Surrogate-model predictions

A Si-on-C antisite adjacent to Au at the Si position in 4H-silicon carbide [#186] was studied in surrogate HSE (remark: shallow levels aren't counted), where its acceptor level (0/1−) above Ev equals 1.17 eV.
Within ML-r²SCAN, Mo hopping between interstitial positions in ordered zinc-blende InGaAs2 [#115] (charge state +1) is found to have a migration barrier of 0.66 eV.
W at the Zr position adjacent to Sc at the Zr position in monoclinic zirconia was studied in surrogate HSE, where its association energy (neutral defects, energy cost of separating the pair) equals 3.23 eV.
Cu on Sc's site next to Zr on Sc's site in cubic Sc2O3 [Ia-3] was studied in ML-HSE (remark: shallow levels aren't counted), where its acceptor level (0/1−) above Ev equals 2.7 eV.
Within ML-HSE, Ti at the Hf position adjacent to I at the O position in baddeleyite-type hafnium oxide is found to have an association energy ((I_{O}-Ti_{Hf})^0 formed from I_{O}^1+ + Ti_{Hf}^1-, energy cost of separating the pair) of 1.19 eV.
Within ML-HSE, Zr at the Ga position adjacent to Be at the Ga position in zinc-blende gallium antimonide is found to have an association energy ((Be_{Ga}-Zr_{Ga})^0 formed from Be_{Ga}^1- + Zr_{Ga}^1+, energy cost of separating the pair) of 0.26 eV.
Within surrogate HSE, H at an interstitial site adjacent to Co at an interstitial site in rhombohedral perovskite lanthanum aluminate is found to have an association energy ((Co_{i}-H_{i})^2- formed from Co_{i}^1- + H_{i}^1-, energy cost of separating the pair) of 0.3 eV.
Within ML-estimated HSE, interstitial Cu next to interstitial F in anatase TiO2 [I41/amd] is found to have an association energy ((Cu_{i}-F_{i})^3+ formed from Cu_{i}^2+ + F_{i}^1+, energy cost of separating the pair) of 0.07 eV.